Estimates for ideal, clean interfaces

{"compound": "P63/mcm Zr5Al3C(10-10) on P63/mmc Zr(10-11)", "method": "surrogate r²SCAN+rVV10", "work of separation [J/m²]": 3.23}
{"compound": "Al(111) grown on InSe(0001) (P6_3/mmc)", "method": "surrogate r²SCAN+rVV10", "remark": "this method failed a lab check: work of separation", "work of separation [J/m²]": 0.36}
{"compound": "C2/m Nb6C5(11-1) on P63/mmc NiSb(10-10)", "method": "surrogate r²SCAN+rVV10", "work of separation [J/m²]": 2.22}
{"compound": "Pm-3m YbHg(110) on Ima2 Ca2Al2O5(010)", "method": "surrogate r²SCAN+rVV10", "remark": "this method failed a lab check: work of separation", "work of separation [J/m²]": 1.81}
{"compound": "cubic ZrO2(111) grown on BaMg2Sb2(0001)", "method": "surrogate r²SCAN+rVV10", "work of separation [J/m²]": 0.81}
{"compound": "CrO2(110) grown on CrB4(001)", "method": "surrogate r²SCAN+rVV10", "work of separation [J/m²]": 2.59}
{"compound": "Pm-3m TmIn3(100) on Fm-3m TbTe(100)", "method": "surrogate r²SCAN+rVV10", "work of separation [J/m²]": 1.48}
{"compound": "NbSe3(001) grown on Co2Si(001)", "method": "surrogate r²SCAN+rVV10", "work of separation [J/m²]": 1.9}
{"compound": "ZnF2(100) grown on Cu2GeSe3(010)", "method": "surrogate r²SCAN+rVV10", "work of separation [J/m²]": 0.39}
{"compound": "NbB(111) grown on Dy(10-10)", "method": "surrogate r²SCAN+rVV10", "work of separation [J/m²]": 3.36}
{"compound": "hexagonal CdS(11-20) grown on BeF2(10-11)", "method": "surrogate r²SCAN+rVV10", "work of separation [J/m²]": 0.44}
{"compound": "Ba3SnO(110) grown on Y2C(0001)", "method": "surrogate r²SCAN+rVV10", "work of separation [J/m²]": 0.63}
{"compound": "TaP(001) grown on NbAu2(11-20)", "method": "surrogate r²SCAN+rVV10", "work of separation [J/m²]": 4.58}
{"compound": "Pm-3n Mo3Si(111) on Fm-3m LaH2(111)", "method": "surrogate r²SCAN+rVV10", "work of separation [J/m²]": 2.83}
{"compound": "MgCu2(110) grown on Pb3O4(100)", "method": "surrogate r²SCAN+rVV10", "remark": "this method failed a lab check: work of separation", "work of separation [J/m²]": 2.38}
{"compound": "Pm-3m Ti3AlN(110) on P63/mmc Tb(10-10)", "method": "surrogate r²SCAN+rVV10", "work of separation [J/m²]": 3.08}
{"compound": "TiB2(0001) grown on ZnTiO3(0001)", "method": "surrogate r²SCAN+rVV10", "remark": "this method failed a lab check: work of separation", "work of separation [J/m²]": 3.24}
{"compound": "P63/mmc WS2(0001) on R-3m KLaO2(0001)", "method": "surrogate r²SCAN+rVV10", "work of separation [J/m²]": 0.26}
{"compound": "LaCuO3(01-12) grown on Zr5Te4(110)", "method": "surrogate r²SCAN+rVV10", "work of separation [J/m²]": 4.72}
{"compound": "P63/mmc Al5C3N(0001) on F-43m GaSb(111)A", "method": "surrogate r²SCAN+rVV10", "work of separation [J/m²]": 0.48}
{"compound": "Bi2Ru2O7(110) grown on TiAl(101)", "method": "surrogate r²SCAN+rVV10", "work of separation [J/m²]": 4.42}
{"compound": "Os(0001) grown on InP(111)B", "method": "surrogate r²SCAN+rVV10", "remark": "this method failed a lab check: work of separation", "work of separation [J/m²]": 3.39}
{"compound": "ThP(100) grown on MgGeAs2(110)", "method": "surrogate r²SCAN+rVV10", "remark": "this method failed a lab check: work of separation", "work of separation [J/m²]": 1.21}
{"compound": "HfRu(100) grown on ScSi(111)", "method": "surrogate r²SCAN+rVV10", "work of separation [J/m²]": 4.24}
{"compound": "Immm Ti3B4(001) on I41/amd ScPO4(110)", "method": "surrogate r²SCAN+rVV10", "remark": "this method failed a lab check: work of separation", "work of separation [J/m²]": 1.6}
{"compound": "PdCoO2(01-12) grown on YbPd(110)", "method": "surrogate r²SCAN+rVV10", "work of separation [J/m²]": 2.52}
{"compound": "Ti2InN(0001) grown on ilmenite-type CaSnO3(10-14)", "method": "surrogate r²SCAN+rVV10", "remark": "this method failed a lab check: work of separation", "work of separation [J/m²]": 3.9}
{"compound": "Fm-3m CdF2(111) on Fdd2 PtF4(110)", "method": "surrogate r²SCAN+rVV10", "work of separation [J/m²]": 0.81}
{"compound": "I4/mmm Mn2Au(001) on I-43d Cu15Si4(110)", "method": "surrogate r²SCAN+rVV10", "work of separation [J/m²]": 2.98}
{"compound": "ThN(100) grown on Fe4N(110)", "method": "surrogate r²SCAN+rVV10", "work of separation [J/m²]": 3.24}
{"compound": "HfW2(110) grown on LaGaO3(100)", "method": "surrogate r²SCAN+rVV10", "remark": "this method failed a lab check: work of separation", "work of separation [J/m²]": 3.17}
{"compound": "Cmcm YGe(001) on P6/mmm TaB2(0001)", "method": "surrogate r²SCAN+rVV10", "work of separation [J/m²]": 3.05}